Values estimated by a neural network (not simulated directly).

LiV(AsO4)H (P-1) by ML-r2SCAN+U -> mean phonon frequency 537 cm-1
Co1 Rh1 Ti2 Y1 (#146) by ML-r²SCAN -> reflectance (633 nm) 53 %
Cu3 La2 Re1 (#8) by ML-r²SCAN -> lowest plasmon 12 eV
C₂₄H₂₀Re₂N₂O₄ (#2) by ML-r2SCAN+rVV10 -> mean sound speed 1.7 km/s